Predictions of a model fitted to DFT for materials that may not exist

We ran ML-r²SCAN+rVV10 on ZrIn2Te3 (No. 11) and found that its bulk modulus K is 24.6 GPa.

We ran ML-r²SCAN+rVV10 on Na3LuAs2 (Ibam) and found that its CBM effective mass is 0.43 m₀.

We ran ML-r²SCAN on Ni7Te13 (No. 2) and found that its E_f is -0.19 eV/atom.

When Zr12Si3Ir8C11 (No. 157) is calculated with ML-GGA-PBEsol, the ρ(300 K) is 62 μΩ-cm.

When Fr3Li4CrMo3O14 (F-43m) is calculated with ML-r²SCAN+U, the bulk modulus K is 45.6 GPa.

We ran ML-r²SCAN+U on Ni2YTePO9 (No. 65) and found that its shear modulus G is 78 GPa.

When a film of P21212 Pd7Se4(100) on Pnma YScO3(100) is calculated with ML-r²SCAN+rVV10 with HSE06 band edges (remark: this method failed a lab check), the n-type barrier height is 3.46 eV.

When La4CrTiRu2O12 (P21/c) is calculated with ML-HSE, the predicted E_g is 1.41 eV.